Estimates, from a fitted model

Columns: ML-estimated band gap [electronvolts]; ML-estimated mean atomic volume [Å³]; ML-estimated Debye temperature [K]; ML-estimated Young's modulus [GPa]; ML-estimated total thermal conductivity [W/(m K)]
In$_{0.54}$Ga$_{0.46}$N, 1.8, 13.4, 470, 197, 37.1
Ca$_2$CoCu$_2$Se$_2$O$_2$, 1.9, 15.6, 260, 89, 2.15
LiMg0.97Zn0.03Bi, 0.39, 26, 250, 55, 4.28
silicon monotelluride (SiTe), 1.0, 27, 220, 48.8, 3.89
Rb$_5$Na$_6$(BO$_2$)$_{11}$, 5.6, 13.1, 350, 47.8, 1.61
YbY$_{0.9}$Sc$_{0.1}$S$_3$, 2.1, 22, 290, 89, 1.56
Eu2Zn9P8, 1.1, 19.2, 320, 103, 2.77
Pmn2_1 CuSbPbS1.21Se1.79, 1.0, 24, 190, 42.9, 0.54
Ba$_2$ZnCr$_2$SeO$_8$, 2.9, 14.7, 350, 96, 1.42
Sr2GaBiSe5, 1.8, 28, 210, 54, 0.57
Mg$_2$In$_2$Te$_2$S$_3$, 2.3, 26, 210, 47.7, 2.00
Te$_2$AlTl, 1.3, 31, 150, 36.2, 0.61
KTa$_2$BiSe$_6$, 0.60, 27, 150, 38.2, 0.67
CaGa$_2$P$_2$O$_7$, 5.6, 14.0, 390, 71, 2.27
Tl$_{0.8}$In$_{0.83}$Sn$_{0.17}$Se$_2$, 1.7, 29, 150, 32.8, 0.429
AlZnGeO$_5$, 5.4, 12.1, 500, 139, 4.54